Surrogate-model predictions

Fm-3m NbC(100) on Pm-3m YZn(100)
functional: ML-predicted r2SCAN+rVV10
work of separation per unit area: 2.64 J m-2

P-31m PbSb2O6(11-20) on a Pbcm PbO(100) substrate
functional: ML-predicted r2SCAN+rVV10
work of separation per unit area: 0.46 J m-2

W(110)/BeO(11−20)
functional: ML-predicted r2SCAN+rVV10
remark: this method failed a lab check: a work of adhesion's change between two substrates
interface separation energy: 1.37 J m-2

Fd-3m ZnRh2O4(100) on a Fm-3m NaBr(110) substrate
functional: ML-predicted r2SCAN+rVV10
work of separation per unit area: 0.88 J m-2

Fm-3m Ag(100) on Cmcm Hf3AlN(021)
functional: ML-predicted r2SCAN+rVV10
work of separation per unit area: 2.96 J m-2

Pm-3m ZrRu(110) on P21/m Ir4Si5(10-1)
functional: ML-predicted r2SCAN+rVV10
work of separation per unit area: 3.81 J m-2

I4/mmm NbPd3(001) on a P42/mnm ZnF2(100) substrate
functional: ML-predicted r2SCAN+rVV10
remark: this method failed a lab check: work of separation
work of separation per unit area: 1.69 J m-2

Fm-3m Cu(100) on Pm-3m YPd3(110)
functional: ML-predicted r2SCAN+rVV10
work of separation per unit area: 3.19 J m-2

P-421c Pd4Se(001) on a 4H SiC(11-20) substrate
functional: ML-predicted r2SCAN+rVV10
remark: this method failed a lab check: work of separation
work of separation per unit area: 3.5 J m-2

Sn(100) on ZrSi(111) (FeB structure)
functional: ML-predicted r2SCAN+rVV10
remark: this method has passed no lab check, and failed one on pairs that react
interface separation energy: 1.64 J m-2

R-3m SrCN2(11-20) on a F-43m GaAs(110) substrate
functional: ML-predicted r2SCAN+rVV10
work of separation per unit area: 0.8 J m-2

Li(110)/N-ended Ti3AlN(001)
functional: ML-predicted r2SCAN+rVV10
remark: this method has passed no lab check, and failed one on pairs that react
interface separation energy: 1.62 J m-2

P4/mbm YB4(100) on a P63mc CdS(0001)A substrate
functional: ML-predicted r2SCAN+rVV10
remark: this method failed a lab check: work of separation
work of separation per unit area: 2.06 J m-2

Pm-3m AuZn(100) on a P3221 SiO2(01-11) substrate
functional: ML-predicted r2SCAN+rVV10
remark: this method failed a lab check: work of separation
work of separation per unit area: 1.75 J m-2

Cu(001)/NiGe(210)
functional: ML-predicted r2SCAN+rVV10
remark: this method has passed no lab check, and failed one on pairs that react
interface separation energy: 2.61 J m-2

Amm2 BaTiO3(010) on Pnnm FeAs2(010)
functional: ML-predicted r2SCAN+rVV10
work of separation per unit area: 0.55 J m-2

C2 Ni5Ge3(110) on a P-3m1 Rb2PtC2(10-10) substrate
functional: ML-predicted r2SCAN+rVV10
remark: this method failed a lab check: work of separation
work of separation per unit area: 0.66 J m-2

Pm-3m MgAg(111) on a Pm-3m LuMg(111) substrate
functional: ML-predicted r2SCAN+rVV10
work of separation per unit area: 2.52 J m-2

P63/mmc V2GaC(0001) on a P4/mmm NbRu(110) substrate
functional: ML-predicted r2SCAN+rVV10
work of separation per unit area: 5.33 J m-2

P63/mmc Nb4AlC3(0001) on a P4/mmm CuAu(110) substrate
functional: ML-predicted r2SCAN+rVV10
work of separation per unit area: 4.17 J m-2

I-43d Y2C3(110) on Im-3m Fe(110)
functional: ML-predicted r2SCAN+rVV10
work of separation per unit area: 2.34 J m-2

Fm-3m PbS(110) on a Fm-3m AgBr(110) substrate
functional: ML-predicted r2SCAN+rVV10
work of separation per unit area: 0.93 J m-2

Cmcm VB(111) on a Fm-3m Ir(110) substrate
functional: ML-predicted r2SCAN+rVV10
work of separation per unit area: 5.27 J m-2

Pt(001)/O-ended PtCoO2(01−11)
functional: ML-predicted r2SCAN+rVV10
remark: this method has passed no lab check, and failed one on pairs that react
interface separation energy: 2.29 J m-2